Learned estimates of DFT results for real and hypothetical materials (not simulated directly):

With ML-r2SCAN meta-GGA, we obtain for the tetragonal Ag₂MgGeSe₄(001) surface (space group I4̄2m) an ionization energy of 5.27 eV.
Calculations on the monoclinic Ra₂SiSe₄(101) surface (space group P2₁/m) (from the bulk band edges) with ML-r2SCAN+rVV10 yield an ionization energy of 4.75 eV.
Calculations on a-HfO₂-ZrO₂-La₂O₃ (molar ratio 69.5:25.3:5.3) with ML-r2SCAN+rVV10 (remark: a learned potential made the glass) yield a Young's modulus of 137 GPa.
With ML-r2SCAN meta-GGA, we obtain for tetragonal BaBiMnFeO₅ (space group P4/nmm) (T/K = 300) an isotopically pure lattice thermal conductivity of 3.23 W/(m K).
Calculations on monoclinic Hf₅Zr₃GaO₇ (space group Pm) with ML-r2SCAN meta-GGA (remark: without LO-TO splitting) yield a highest zone-center phonon of 564 cm⁻¹.
Calculations on Ti13Rh8Al9 (space group R3m) with ML-r2SCAN meta-GGA yield a shear modulus of 84 GPa.
Calculations on V(110) on MoSi2(001) (molybdenum disilicide structure) with ML-r2SCAN+rVV10 (remark: this method failed a lab check) yield a work of separation of 4.85 J/m².
With ML-GGA-PBEsol, we obtain for hexagonal Rh₂Ir (space group P6₃/mmc) a formation energy of -0.01 eV per atom.
With ML-r2SCAN meta-GGA, we obtain for an amorphous SiO₂/HfO₂ stack with an oxide layer whose cations are 75% germanium and 25% carbon (remark: a learned potential made the glass; this method failed a lab check; the HfO2 is largely crystalline) a threshold shift of -0.186 V.
Calculations on double-layer HgBi₂S₄ with ML-r2SCAN+rVV10 (remark: this method failed a lab check) yield a work of separation of 0.501 J/m².
With ML-r2SCAN+U, we obtain for orthorhombic rubidium zinc fluoride (space group Cmcm) a predicted band gap of 5.08 eV.
Calculations on a-Lu₂O₃-Sc₂O₃-Nb₂O₅-HfO₂ (molar ratio 55.7:24.5:8.5:11.3) with ML-r2SCAN meta-GGA (remark: a learned potential made the glass) yield a static dielectric constant of 17.8.